* Ge dissolved in W at 750 K: ML-r²SCAN free energy of solute segregation to grain boundaries -1.5 eV
* Pd6MgO8 in Fm-3m, neutral Pd vacancy, Pd-rich: ML-r²SCAN defect formation enthalpy ΔHf 1.6 eV